Estimated by a model fitted to DFT

{"compound": "Pm-3m LiTl(111) on Pmmn TaNi3(001)", "method": "ML-predicted r2SCAN+rVV10", "ideal work of separation (W_sep) [J m-2]": 2.5}
{"compound": "Na(110)/VB(101)", "method": "ML-predicted r2SCAN+rVV10", "remark": "this method has passed no lab check, and failed one on pairs that react", "separation work [J m-2]": 1.4}
{"compound": "NaCl-type TbN(100)/cubic CuBr(100) junction", "method": "ML-predicted r2SCAN+rVV10", "ideal work of separation (W_sep) [J m-2]": 1}
{"compound": "La(001)/WO3(010)", "method": "ML-predicted r2SCAN+rVV10", "remark": "this method failed a lab check: a work of adhesion's change between two substrates", "separation work [J m-2]": 3.3}
{"compound": "cubic InP(110)/monoclinic BaBiO3(111) junction", "method": "ML-predicted r2SCAN+rVV10", "ideal work of separation (W_sep) [J m-2]": 1.7}
{"compound": "Ni(111) on SiC(11−20) (4H structure)", "method": "ML-predicted r2SCAN+rVV10", "remark": "this method failed its lab check", "separation work [J m-2]": 3.7}
{"compound": "tetragonal InBi(001)/cubic VN(100) junction", "method": "ML-predicted r2SCAN+rVV10", "ideal work of separation (W_sep) [J m-2]": 0.7}
{"compound": "orthorhombic SrSn(001)/orthorhombic AlGaN2(010) [wurtzite (10-10)] junction", "method": "ML-predicted r2SCAN+rVV10", "remark": "this method failed a lab check: work of separation", "ideal work of separation (W_sep) [J m-2]": 1.3}
{"compound": "cubic HfO2(110)/cubic Li2Se(110) junction", "method": "ML-predicted r2SCAN+rVV10", "ideal work of separation (W_sep) [J m-2]": 1.3}
{"compound": "tetragonal MnGa(001)/hexagonal Sr(10-11) junction", "method": "ML-predicted r2SCAN+rVV10", "ideal work of separation (W_sep) [J m-2]": 2}
{"compound": "cubic TiC(100)/A15 Cr3Si(100) junction", "method": "ML-predicted r2SCAN+rVV10", "ideal work of separation (W_sep) [J m-2]": 4.1}
{"compound": "cubic HfB12(100)/monoclinic HfS3(001) junction", "method": "ML-predicted r2SCAN+rVV10", "remark": "this method failed a lab check: work of separation", "ideal work of separation (W_sep) [J m-2]": 0.8}
{"compound": "orthorhombic SrZrO3(010)/orthorhombic BiInO3(110) junction", "method": "ML-predicted r2SCAN+rVV10", "ideal work of separation (W_sep) [J m-2]": 1.5}
{"compound": "cubic Cu3Au(110)/orthorhombic Sc2Se3(001) junction", "method": "ML-predicted r2SCAN+rVV10", "remark": "this method failed a lab check: work of separation", "ideal work of separation (W_sep) [J m-2]": 1.4}
{"compound": "hexagonal WC(11-20)/tetragonal TiAl3(001) junction", "method": "ML-predicted r2SCAN+rVV10", "ideal work of separation (W_sep) [J m-2]": 4.4}
{"compound": "B2 NdZn(110)/tetragonal Hf3Si2(110) junction", "method": "ML-predicted r2SCAN+rVV10", "ideal work of separation (W_sep) [J m-2]": 3}
{"compound": "A15 Cr3Si(110)/cubic TbHg(110) junction", "method": "ML-predicted r2SCAN+rVV10", "ideal work of separation (W_sep) [J m-2]": 3.5}
{"compound": "face-centered cubic Th(100)/orthorhombic Mo2C(010) junction", "method": "ML-predicted r2SCAN+rVV10", "ideal work of separation (W_sep) [J m-2]": 4.1}
{"compound": "cubic Na2S(110)/tetragonal Sr2TiO4(001) junction", "method": "ML-predicted r2SCAN+rVV10", "ideal work of separation (W_sep) [J m-2]": 0.6}
{"compound": "orthorhombic RuB2(100)/hexagonal NbSi2(10-10) junction", "method": "ML-predicted r2SCAN+rVV10", "ideal work of separation (W_sep) [J m-2]": 3.7}
{"compound": "Fm-3m CoSi2(111) on P4/nmm CuMnAs(100)", "method": "ML-predicted r2SCAN+rVV10", "ideal work of separation (W_sep) [J m-2]": 2.9}
{"compound": "tetragonal V8N(110)/tetragonal ZnGa2Te4(100) junction", "method": "ML-predicted r2SCAN+rVV10", "remark": "this method failed a lab check: work of separation", "ideal work of separation (W_sep) [J m-2]": 2.2}
{"compound": "Pm-3m MgAu(100) on F-43m InSb(100)", "method": "ML-predicted r2SCAN+rVV10", "remark": "this method failed a lab check: work of separation", "ideal work of separation (W_sep) [J m-2]": 1.5}
{"compound": "Cmcm BaCu4S3(010) on I4/mmm CsAuCl3(112)", "method": "ML-predicted r2SCAN+rVV10", "ideal work of separation (W_sep) [J m-2]": 0.6}
{"compound": "tetragonal NbP(101)/cubic FeRh(110) junction", "method": "ML-predicted r2SCAN+rVV10", "ideal work of separation (W_sep) [J m-2]": 3.6}
{"compound": "hexagonal Ru(10-11)/tetragonal CoPt(001) junction", "method": "ML-predicted r2SCAN+rVV10", "ideal work of separation (W_sep) [J m-2]": 4.9}
{"compound": "CuAu-I-type MnPt(101)/cubic LuPd(110) junction", "method": "ML-predicted r2SCAN+rVV10", "ideal work of separation (W_sep) [J m-2]": 3}
{"compound": "tetragonal FePt(001)/cubic Li2AgSb(110) junction", "method": "ML-predicted r2SCAN+rVV10", "remark": "this method failed a lab check: work of separation", "ideal work of separation (W_sep) [J m-2]": 2.5}
{"compound": "hexagonal C(0001)/cubic Sr3SnO(100) junction", "method": "ML-predicted r2SCAN+rVV10", "ideal work of separation (W_sep) [J m-2]": 0.9}
{"compound": "P4/mmm NbIr(110) on Fm-3m CaF2(111)", "method": "ML-predicted r2SCAN+rVV10", "remark": "this method failed a lab check: work of separation", "ideal work of separation (W_sep) [J m-2]": 0.8}
{"compound": "monoclinic BaBiO3(010)/tetragonal AlInAs2(100) [zincblende (110)] junction", "method": "ML-predicted r2SCAN+rVV10", "ideal work of separation (W_sep) [J m-2]": 2.2}
{"compound": "Ca(111)/B-terminated Mo2B(001)", "method": "ML-predicted r2SCAN+rVV10", "remark": "this method has passed no lab check, and failed one on pairs that react", "separation work [J m-2]": 2.4}